amorphous Si–La–Al–Zr–O (26 at.% Si, 4.8 at.% La, 2.8 at.% Al, 1 at.% Zr and 65.4 at.% O) was studied in ML-r2SCAN+rVV10 (remark: a learned potential made the glass), where its E-modulus equals 68 GPa.

Within ML-r²SCAN, Sr2Pd3Cd(001) surface (Pnma, orthorhombic) is found to have an electron work function of 3.06 eV.

PbU2S5 (P21/c) was studied in ML-r²SCAN, where its B0 equals 58 GPa.

CsAgH2Cl4 (I222, orthorhombic) was studied in ML-r2SCAN+rVV10, where its me* equals 0.49 mₑ.

Neutral V_O in Cu2IrPt2O9 (Pmn2_1, orthorhombic) (O-rich regime) was studied in ML-r²SCAN, where its formation energy E_f equals 1.60 eV.

SnS2 monolayer/Re(10-10) was studied in ML-r2SCAN+rVV10, where its unrelaxed work of adhesion equals 7.59 J m⁻².

Within ML-HSE06, FeRuO3 (P6_3/mmc, hexagonal) is found to have a predicted energy band gap of 0.66 eV.

Within ML-r²SCAN, a dilute Ge solute in Al (P63/mmc) is found to have a solution energy referenced to the solute's elemental chemical potential of 0.69 eV.

amorphous Sn–Si–Zn–O (24.5 at.% Sn, 7.5 at.% Si, 2 at.% Zn and 66 at.% O) was studied in ML-r²SCAN (remark: a learned potential made the glass), where its static k value equals 12.1.

C11H8F7N2O3PS(101) surface (Pc, monoclinic) (from the bulk band edges) was studied in ML-HSE06, where its ionization energy equals 7.33 eV.

Within ML-r²SCAN, Co2AgAl3 (P4/mmm, tetragonal) is found to have a predicted energy band gap of 0.00 eV.

BiPSe4(101) surface (Ibca, orthorhombic) (from the bulk band edges) was studied in ML-HSE06, where its ionization energy equals 5.97 eV.

Within ML-r²SCAN, BaPdSn(100) surface (P2_13, cubic) is found to have a F adsorption energy (r2SCAN) of -2.36 eV.

Neutral V_O in Ga2HfO5 (Cmcm, orthorhombic) (O-rich regime) was studied in ML-r²SCAN, where its formation energy E_f equals 4.90 eV.

Within ML-r2SCAN+rVV10 with HSE06 band edges, the interface between Cu3Au(111) and α-silicon nitride-type Si3N4(10−10) is found to have a φBn of 4.21 eV.

Within ML-r2SCAN+rVV10, amorphous Sb41As16La43 (remark: a learned potential made the glass) is found to have a mass density of 6.26 g/cm^3.

Sr2CaH6 (P-3m1, trigonal) was studied in ML-r²SCAN, where its formation enthalpy equals -0.60 eV atom⁻¹.

CaLa3Fe2Ti2P2N6 (P4mm) was studied in ML-r²SCAN, where its predicted energy band gap equals 0.00 eV.

Rb6Ti9Ni12As16 (Pm, monoclinic) was studied in ML-r2SCAN+rVV10, where its B0 equals 59 GPa.

Within ML-r2SCAN+rVV10, the interface between Cr(110) and KBr(001) (remark: this method failed a lab check) is found to have a reversible work per unit area to separate the interface into two free surfaces of 0.47 J m⁻².

Within ML-r²SCAN, SrY3Rh8 (R3m, rhombohedral) is found to have a plasma energy of 3.97 eV.

a-SiO2/a-HfO2 (oxide layer: 75% V + 25% Ag) was studied in ML-r²SCAN (remark: a learned potential made the glass; this method failed a lab check; the HfO2 is largely crystalline), where its ΔVT equals -0.425 V.

One nickel and one ruthenium atom with their lattice sites swapped in Ru2NiZn (F-43m, cubic) (charge: 0) was studied in ML-r²SCAN, where its defect formation energy E_form of a closely spaced antisite pair equals -0.33 eV.

Within ML-HSE06, Zn2ScO2(PO4) (C2/c) is found to have a predicted energy band gap of 5.30 eV.